{"compound": "Pnma IrGe(001) on Fddd Sc2S3(001)", "method": "ML-r2SCAN+rVV10 with HSE06 band edges", "remark": "this method failed a lab check", "electron barrier height [eV]": 0.36}
{"compound": "SrIrCu2Ge", "space_group": "I4mm", "method": "ML-r2SCAN", "plasma frequency [eV]": 4.32}